Surrogate-model predictions

P-3m1 Ti2O(10-10) on R-3c Ni3C(01-12)
functional: surrogate r2SCAN+rVV10
ideal work of separation (W_sep): 5.05 J/m²

P4/mmm NbRu(110) grown on Fm-3m TiC(100)
functional: surrogate r2SCAN+rVV10
ideal work of separation (W_sep): 3.81 J/m²